Formula & Symmetry & Method & Result \\
\hline
high-temperature La$_{2}$WO$_{6}$ & - & ML-r²SCAN, quasi-harmonic to first order & direction-averaged linear expansion coefficient α$_{L}$(300 K) computed with the r2SCAN functional 7.4 10⁻⁶/K \\
Ga$_{4}$As$_{2}$O$_{9}$ & P321 & ML-DFT-r2SCAN & mean linear CTE at room temperature 4.9 10⁻⁶/K \\
ZnInPS & Pmm2 & ML-r²SCAN+rVV10, quasi-harmonic to first order & direction-averaged linear expansion coefficient α$_{L}$(300 K) computed with the r2SCAN functional 6.0 10⁻⁶/K \\
Co$_{4}$Ge & I4/m & ML-DFT-r2SCAN & mean linear CTE at room temperature 12.9 10⁻⁶/K \\
Cu3SbS3 & P21/m & ML-DFT-r2SCAN & mean linear CTE at room temperature 16.9 10⁻⁶/K \\
BaNa$_{2}$In$_{4}$Se$_{7}$S & Pc & ML-r²SCAN+rVV10 & mean linear CTE at room temperature 14.3 10⁻⁶/K \\
CoFeO3 & R-3 & ML-r²SCAN+rVV10, quasi-harmonic to first order & direction-averaged linear expansion coefficient α$_{L}$(300 K) computed with the r2SCAN functional 6.6 10⁻⁶/K \\
In$_{16}$SbAs$_{15}$ & I-43m & ML-r²SCAN+rVV10, quasi-harmonic to first order & direction-averaged linear expansion coefficient α$_{L}$(300 K) computed with the r2SCAN functional 5.0 10⁻⁶/K \\
BaRh$_{2}$O$_{4}$ & Fd-3m & ML-r²SCAN, quasi-harmonic to first order & direction-averaged linear expansion coefficient α$_{L}$(300 K) computed with the r2SCAN functional 5.5 10⁻⁶/K \\
Al$_{8}$Sn$_{15}$As$_{9}$ & P-4m2 & ML-r²SCAN, quasi-harmonic to first order & direction-averaged linear expansion coefficient α$_{L}$(300 K) computed with the r2SCAN functional 5.4 10⁻⁶/K \\
ZrSc3Ge2MoC & P-3m1 & ML-r²SCAN, quasi-harmonic to first order & direction-averaged linear expansion coefficient α$_{L}$(300 K) computed with the r2SCAN functional 8.9 10⁻⁶/K \\
TiGe2O6 & Pmn21 & ML-r²SCAN, quasi-harmonic to first order & direction-averaged linear expansion coefficient α$_{L}$(300 K) computed with the r2SCAN functional 6.0 10⁻⁶/K \\
Ag2Nb2S5 & Pmc21 & ML-DFT-r2SCAN & mean linear CTE at room temperature 13.3 10⁻⁶/K \\
Mg$_{6}$SnO$_{8}$ & Fm-3m & ML-r²SCAN, quasi-harmonic to first order & direction-averaged linear expansion coefficient α$_{L}$(300 K) computed with the r2SCAN functional 10.9 10⁻⁶/K \\
yttrium arsenate & P2/c & ML-DFT-r2SCAN & mean linear CTE at room temperature 7.5 10⁻⁶/K \\
Na5Pd6Mg7 & P-3m1 & ML-r²SCAN, quasi-harmonic to first order & direction-averaged linear expansion coefficient α$_{L}$(300 K) computed with the r2SCAN functional 22.4 10⁻⁶/K \\
NiRu & Pnma & ML-r²SCAN, quasi-harmonic to first order & direction-averaged linear expansion coefficient α$_{L}$(300 K) computed with the r2SCAN functional 9.3 10⁻⁶/K \\
Cs$_{4}$MgAs$_{2}$ & P2$_{1}$/c & ML-r²SCAN, quasi-harmonic to first order & direction-averaged linear expansion coefficient α$_{L}$(300 K) computed with the r2SCAN functional 30.8 10⁻⁶/K \\
Sr$_{2}$BiN$_{2}$ & C2/m & ML-r²SCAN, quasi-harmonic to first order & direction-averaged linear expansion coefficient α$_{L}$(300 K) computed with the r2SCAN functional 17.2 10⁻⁶/K \\
CsAu$_{4}$ & P-6m2 & ML-r²SCAN, quasi-harmonic to first order & direction-averaged linear expansion coefficient α$_{L}$(300 K) computed with the r2SCAN functional 21.0 10⁻⁶/K \\
MgNb3B8 & P6/mmm & ML-r²SCAN, quasi-harmonic to first order & direction-averaged linear expansion coefficient α$_{L}$(300 K) computed with the r2SCAN functional 6.1 10⁻⁶/K \\
LuBi$_{3}$O$_{6}$ & P2$_{1}$/c & ML-r²SCAN, quasi-harmonic to first order & direction-averaged linear expansion coefficient α$_{L}$(300 K) computed with the r2SCAN functional 8.3 10⁻⁶/K \\
ScZn$_{6}$Ge$_{6}$ & Immm & ML-DFT-r2SCAN & mean linear CTE at room temperature 18.2 10⁻⁶/K \\
erbium antimonide & Pm-3m & ML-r²SCAN, quasi-harmonic to first order & direction-averaged linear expansion coefficient α$_{L}$(300 K) computed with the r2SCAN functional 19.1 10⁻⁶/K \\
MgPt$_{5}$P & P4/mmm & ML-r²SCAN, quasi-harmonic to first order & direction-averaged linear expansion coefficient α$_{L}$(300 K) computed with the r2SCAN functional 9.4 10⁻⁶/K \\
CsLaCdTe3 & Cmcm & ML-r²SCAN, quasi-harmonic to first order & direction-averaged linear expansion coefficient α$_{L}$(300 K) computed with the r2SCAN functional 21.6 10⁻⁶/K \\
Y$_{5}$ZnSb$_{2}$ & Pnma & ML-r²SCAN, quasi-harmonic to first order & direction-averaged linear expansion coefficient α$_{L}$(300 K) computed with the r2SCAN functional 11.4 10⁻⁶/K \\
Os$_{11}$CuSi$_{12}$ & P1 & ML-r²SCAN, quasi-harmonic to first order & direction-averaged linear expansion coefficient α$_{L}$(300 K) computed with the r2SCAN functional 4.3 10⁻⁶/K \\
Ca$_{3}$In$_{2}$S$_{6}$ & Fdd2 & ML-r²SCAN, quasi-harmonic to first order & direction-averaged linear expansion coefficient α$_{L}$(300 K) computed with the r2SCAN functional 13.9 10⁻⁶/K \\
Mg$_{2}$TaNi$_{3}$Bi$_{3}$ & Cc & ML-r²SCAN, quasi-harmonic to first order & direction-averaged linear expansion coefficient α$_{L}$(300 K) computed with the r2SCAN functional 11.6 10⁻⁶/K \\
VMo2N3 & P-3m1 & ML-r²SCAN, quasi-harmonic to first order & direction-averaged linear expansion coefficient α$_{L}$(300 K) computed with the r2SCAN functional 5.9 10⁻⁶/K \\
TiNiBi & F-43m & ML-r²SCAN, quasi-harmonic to first order & direction-averaged linear expansion coefficient α$_{L}$(300 K) computed with the r2SCAN functional 12.0 10⁻⁶/K \\